Machine-learning estimates for known or invented materials (not first-principles results)

Calculations on Pb3Os on top of a-ZrO2 with ML-r2SCAN (remark: a learned potential made the glass) yield an unrelaxed interfacial separation energy per unit area of 0.22 J/m^2. Calculations on GaPSe3S in P1 with ML-r2SCAN+rVV10 yield a formation energy of -0.39 eV atom⁻¹. Calculations on RbLaCr2O8 in P4/nnc with ML-r2SCAN yield an electron effective mass of 2.8 m_0. With ML-r2SCAN, we obtain for Nb5TiRu10B4 in P4/m an estimated energy gap of 0.00 eV. Calculations on an isolated Sr solute atom in Ir in Fm-3m with ML-r2SCAN yield a solution energy relative to the elemental solute of 3.53 eV. With ML-r2SCAN, we obtain for a neutral Zn monovacancy in NiPd6Zn in P4/mmm (in the zinc-rich limit) an E_f of 2.39 eV. Calculations on a film of NbGe2 on β-Ga2O3(010) with ML-r2SCAN yield an energy per unit interface area of 1.58 J/m^2. With ML-r2SCAN+rVV10, we obtain for Rb3Re2PBr10O2 in P2/m a bulk modulus B_0 of 15.3 GPa. With ML-r2SCAN+rVV10, we obtain for the monolayer α-In2Se3 (tetrahedral In down)/CoSi2(111) interface an unrelaxed separation energy per unit area of 0.31 J/m^2. With ML-r2SCAN, we obtain for Al alloyed with Mg (T = 900 K) a ΔG_seg at grain boundaries of -0.31 eV. With ML-r2SCAN, we obtain for a film of ScSb on AlN(10-10) an energy per unit interface area of 1.68 J/m^2. With ML-r2SCAN, we obtain for Na4FeCo2Sb6P3 in Pnnm a shear modulus of 33.6 GPa.